- KMgAsO4 in R-3: ML-r2SCAN+U electron eff. mass (ab plane) 0.5 m₀
- Fr3Cd2Cl7 in I4/mmm: ML-r2SCAN+rVV10 electron eff. mass (ab plane) 0.3 m₀
- LiBa3TcO6 in R-3c: ML-r2SCAN electron eff. mass (ab plane) 5 m₀
- Li2PtI6 in R-3: ML-r2SCAN+rVV10 electron eff. mass (ab plane) 2.2 m₀
- CsLa(SO4)2 in P-3m1: ML-r2SCAN electron eff. mass (ab plane) 7 m₀
- CoMnSn2O6 in P42mc: ML-r2SCAN+U electron eff. mass (ab plane) 0.3 m₀
- TaSb25Se40 in R3: ML-r2SCAN+rVV10 electron eff. mass (ab plane) 1.0 m₀
- V2MoSe4O2 in P3m1: ML-r2SCAN+rVV10 electron eff. mass (ab plane) 1.0 m₀
- K6Na3AlAs4 in P63/mmc: ML-r2SCAN+rVV10 electron eff. mass (ab plane) 0.22 m₀
- GdGeSbO6 in P-31c: ML-r2SCAN electron eff. mass (ab plane) 0.4 m₀
- Li2CaTeF8 in I-4: ML-r2SCAN electron eff. mass (ab plane) 2.8 m₀
- Ba4Ca4Bi4H2O in R-3m: ML-r2SCAN+rVV10 electron eff. mass (ab plane) 0.3 m₀
- RaMo(PO4)2 in P-3: ML-r2SCAN+U electron eff. mass (ab plane) 7 m₀
- Rb3LuSi2O7 in P63/mmc: ML-r2SCAN electron eff. mass (ab plane) 0.5 m₀
- Li3Sc3ZrSe8 in R-3m: ML-r2SCAN electron eff. mass (ab plane) 0.5 m₀
- AcSbS2O2 in P-3: ML-r2SCAN electron eff. mass (ab plane) 0.7 m₀
- Y4In2O9 in P-3c1: ML-r2SCAN electron eff. mass (ab plane) 0.5 m₀
- Cs2MgBr2Cl2 in I4/mmm: ML-r2SCAN electron eff. mass (ab plane) 0.4 m₀
- LiNiInF6 in P42nm: ML-r2SCAN electron eff. mass (ab plane) 0.6 m₀
- NaAgTiF6 in P312: ML-r2SCAN electron eff. mass (ab plane) 20 m₀
- FrAtCl2 in R-3m: ML-r2SCAN+rVV10 electron eff. mass (ab plane) 2.3 m₀
- ordered Rb0.5K0.5HBr2 in I422: ML-r2SCAN+rVV10 electron eff. mass (ab plane) 0.4 m₀
- SbRaTaO6 in P-31c: ML-r2SCAN electron eff. mass (ab plane) 0.5 m₀
- Ba4SnTe5 in R-3m: ML-r2SCAN+rVV10 electron eff. mass (ab plane) 0.4 m₀